1. orthorhombic Be4As2S (C2221): ML-r2SCAN+rVV10 formation energy -0.40 eV per atom
2. In0.625Al0.375As0.5625P0.4375/InAsP (50% P), strained to Al0.9375Ga0.0625Sb (001): ML-HSE06+SOC (remark: this method failed a lab check) electron barrier from the first layer into the second -0.39 eV
3. trigonal Co2Nb2BSb5 (P31m): ML-DFT (r2SCAN) predicted band gap 0.00 eV
4. monoclinic calcium zinc bismuth phosphide Ca2ZnBiP (P21/m), Ca-on-Zn antisite defect, at the allowed chemical potentials that minimize its formation energy: ML-r2SCAN+rVV10 with HSE06 band edges (remark: further charges may be stable) formation energy with Fermi level in mid gap 1.43 eV
5. orthorhombic Sc-Sn compound Sc3Sn4 (Cmcm): ML-DFT (r2SCAN) plasma frequency 2.88 eV
6. ZrOs on AlN(000-1): ML-DFT (r2SCAN) interface energy 2.51 J/m²
7. amorphous Pb51Bi34Te15 oxide: ML-DFT (r2SCAN) (remark: a learned potential made the glass) static dielectric constant 20.3
8. orthorhombic yttrium vanadium boride YV2B6 (Immm): ML-DFT (r2SCAN) phonon-limited resistivity at 300 K 16.3 μΩ cm
9. cubic Mo-Au compound MoAu (100) surface (P213): an ML model of the study of adsorption in HSE06+D4 (starting from r2SCAN+rVV10's structures) adsorption energy of CO by HSE06+D4 -1.76 eV
10. Cs2Au2SeS (Amm2): ML-r2SCAN+rVV10 shear modulus 6.7 GPa
11. monoclinic CsVP2O8 (10-1) surface (P21/m), from the bulk band edges: ML-DFT (r2SCAN) ionization energy 7.91 eV
12. Mo6InS8 Chevrel phase: ML-DFT (r2SCAN) predicted band gap 0.00 eV
13. amorphous As76Se20Te4: an ML model of a learned potential density 4.56 g/cm³
14. monoclinic NiBaP2O7 (P21/c), neutral vacancy on the Ba sublattice, Ba-rich growth conditions: ML-r2SCAN+U formation energy 11.74 eV
15. rhombohedral hafnium boride Hf2B3 (R-3m): ML-r2SCAN+rVV10 shear modulus 198 GPa
16. triclinic Rb3H14C20N7O9 (P1): ML-hybrid DFT (HSE06) predicted band gap 2.85 eV
17. orthorhombic Ba5SiO8 (C222): ML-r2SCAN+U predicted band gap 2.76 eV
18. a-SiYScOxNy (Si:Y:Sc = 50:32:18, O:N = 85:15): ML-DFT (r2SCAN) (remark: a learned potential made the glass) predicted gap with tail states 3.72 eV
19. Cu(110)/single-layer PtS2 junction: ML-r2SCAN+rVV10 with HSE06 band edges (remark: this method failed a lab check) electron barrier 0.99 eV
20. orthorhombic Co4Ga6Cr2Mn5Mg3 (Pnma): ML-r2SCAN+rVV10 bulk modulus 96 GPa
21. ZnRh2IrO6 (Pm): ML-DFT (r2SCAN) (remark: without LO-TO splitting) highest zone-center phonon 665 cm⁻¹
22. Ca4AgZn3 (Pmm2), (010) surface: ML-DFT (r2SCAN) adsorption energy of NH3 by r2SCAN -0.80 eV
23. tetragonal lithium silver tin arsenide LiAg2SnAs2 (112) surface (I-42d): ML-DFT (r2SCAN) surface energy 0.45 J/m²
24. Fe68Zr32 metallic glass: ML-DFT (r2SCAN) (remark: a learned potential made the glass) formation energy 0.03 eV/atom